# Neural-network predictions for real and hypothetical materials (not calculations)

We ran ML-r2SCAN on Ti3Sm2O9 (Pmmm, #47) and found that its shear modulus is 108 GPa.
We ran ML-r2SCAN on Mg3Rb2H8 (R-3m, #166) and found that its E_form is -0.27 eV per atom.
We ran ML-r2SCAN on RuSr4O6 (P3, #143) and found that its bulk modulus B_0 is 94 GPa.
When Bi2Al2TiO8 (P21/c, #14) is calculated with ML-HSE06 (remark: without LO-TO splitting), the ω_max(Γ) is 901 cm⁻¹.
We ran ML-r2SCAN+rVV10 on Zr2OSe3 (P21/m, #11) and found that its bulk modulus B_0 is 41.3 GPa.
We ran ML-r2SCAN+U+rVV10 on a (101) slab of CoK3Cl5 (I4/mcm, #140) (from the bulk band edges) and found that its valence band maximum below the vacuum level is 6.97 eV.
When La5InSe4 (I4/m) is calculated with ML-PBEsol, the bulk modulus B_0 is 67 GPa.
When P63/mmc Er (0001)/R-3m NaYS2 (0001) is calculated with ML-r2SCAN+rVV10 with HSE06 band edges (remark: this method failed a lab check; 4f levels left out), the Schottky barrier Φ_n is 0.31 eV.
When the oxygen vacancy in SrBa2TeO6 (Fm-3m, #225) is calculated with ML-r2SCAN with HSE06 band edges (remark: further charges may be stable), the trap level E_t − E_v (0/+) is 2.34 eV.
We ran ML-RPBE on a (110) slab of Ni2V (Immm, #71) and found that its E_ad of O using RPBE is -1.08 eV.
When SnCoTeO6 (P-31c, #163) is calculated with ML-r2SCAN, the E_form is -1.34 eV per atom.
When Bi2Sr2O2S3 (P-1, #2) is calculated with ML-r2SCAN+rVV10, the conduction-band effective mass is 0.59 m_e.